Note: every value here is a machine-learned estimate of the named method's result; none was calculated or measured. Some random noise has been added.

The ML-estimated DFT (r2SCAN) number for the segregation energy (energy change on moving the dopant from inside the semiconductor to its most stable interface site) of the Fe_i defect in the interfacial region of yttrium/silicon(110) (remark: an idealized interface) is -2.8 eV.
For the dopant segregation energy (best interface site relative to the semiconductor interior, negative if the interface is preferred) for interstitial palladium at the interface of nickel monosilicide on germanium(001) (remark: an idealized interface), the ML-estimated DFT (r2SCAN) value is about -1.80 eV.
Modelling bismuth on a host lattice site at the boundary between silicon(111) and a film of Pd2Ge (remark: an idealized interface) with ML-estimated DFT (r2SCAN), one finds that the bulk-to-interface transfer energy (dopant energy at the best interface site minus that in the semiconductor) is about -1.0 eV.
Note that the ML-estimated DFT (r2SCAN) interfacial segregation energy (energy at the preferred interface site, taking the semiconductor interior as zero) for one nickel atom in an interstitial position where V2Ga5 meets SiGe(001) (remark: an idealized interface) is about -1.4 eV.
Using ML-estimated DFT (r2SCAN), we find that the segregation energy per atom (most stable interface position minus a position inside the semiconductor) for one niobium atom in an interstitial position at an interface site in the ScSn2/silicon(110) stack (remark: an idealized interface) is about -1.15 eV.
What does ML-estimated DFT (r2SCAN) give for the interface segregation energy (lowest-energy interface site minus semiconductor bulk site) of one chlorine atom in an interstitial position at the junction of lead and silicon(111) (remark: an idealized interface)? -4.8 eV.
When the N_i defect at the interface of a-Zr0.7La0.3O1.85 on silicon(001) (remark: an idealized interface; a learned potential made the glass) is treated with ML-estimated DFT (r2SCAN), the dopant segregation energy is -1.2 eV.
Applied to the LaCu2 (relaxed from COD 1524225)/silicon(001) interface with the N_i defect (remark: an idealized interface), ML-estimated DFT (r2SCAN) gives the best-site segregation energy as about -2.1 eV.
The predicted bulk-to-interface transfer energy (dopant energy at the best interface site minus that in the semiconductor) for the sulfur interstitial at an interface site in the tantalum carbide/silicon(110) stack (remark: an idealized interface), using ML-estimated DFT (r2SCAN), is -2.9 eV.
Based on ML-estimated DFT (r2SCAN), the segregation energy for the CaAg (relaxed from COD 1509163)/germanium(001) heterointerface hosting niobium at an interstitial site (remark: an idealized interface) is estimated at -2.4 eV.
For the best-site segregation energy (interface minus semiconductor interior) for the magnesium/silicon(111) heterointerface hosting an extra gold atom between lattice sites (remark: an idealized interface), the ML-estimated DFT (r2SCAN) value is -3.26 eV.
Checked the ML-estimated DFT (r2SCAN) dopant segregation energy for a substitutional antimony atom sitting between the TiAl2 (relaxed from COD 1528043) film and the silicon(111) surface (remark: an idealized interface) and got about -0.7 eV.
